Values estimated by a neural network for known or invented materials:

triclinic magnesium iron oxide Mg₄Fe₅O₁₀ (P1̄, #2); ML-r²SCAN; estimated smallest valence-to-conduction band separation at the same k-point 0.49 eV
La4TiO8 (Pnma); ML-r²SCAN; highest LO phonon frequency at Γ 776 cm⁻¹
triclinic indium nickel sulfide In₁₄Ni₇S₃₀ (P1, #1), at 300 K; ML-r²SCAN; heat-capacity-weighted anharmonic linewidth-to-frequency ratio in percent 2.68
tetragonal ordered Cu₇In₀.₅Ga₀.₅ (P4/mmm, #123); ML-r²SCAN; λ at the reflectance dip 443 nm
Ca2La27YSn6 (P4/mmm); ML-r²SCAN; reflectance at 450 nm 58.3 %
amorphous Co47Hf37Si16 oxide; ML-r²SCAN+rVV10 (remark: a learned potential made the glass); mean bond length 2.003 Å
Heusler Co₂FeSi (111)/perovskite KMgH₃ (110) stack; ML-r²SCAN+rVV10 with HSE06 band edges (remark: this method failed a lab check); Schottky barrier Φ_p 2.97 eV
tetragonal Ag₂AlBTe₄ (I4̄, #82); ML-r²SCAN+rVV10; estimated logarithmic volume derivative of the minimum direct bandgap -1.78 eV
monoclinic intermetallic Sc₂NiBi (P2₁/m, #11); ML-r²SCAN; DOS(E_F) (with SOC) 0.453 per eV per atom
orthorhombic intermetallic Ni₃Cu₄Ga₄ (Immm, #71); ML-r²SCAN; interband contribution to ε_2 at 0.5 eV 69
orthorhombic Ga₂GePPt (Imm2, #44); ML-r²SCAN; imaginary part of the dielectric function at 633 nm 16.4
orthorhombic BO₄ScSr (Pnma, #62); ML-r²SCAN; Θ_D 503 K
Sc2Ti2O5Se2 (C2/m); ML-r²SCAN; electron effective mass including polaronic renormalisation 2.05 m0
Al9Cu4Ni8Ag6 (Pmma); ML-r²SCAN; reflectance at 550 nm 53.7 %
orthorhombic scandium iridium arsenide Sc₇Ir₃As₂ (Cmmm, #65); ML-r²SCAN; hyperbolic bandwidth 0.000 eV
orthorhombic AgB₃CaO₁₀Zn₂ (Ama2, #40), at 300 K; ML-r²SCAN; median mean free path of heat carriers 16.3 nm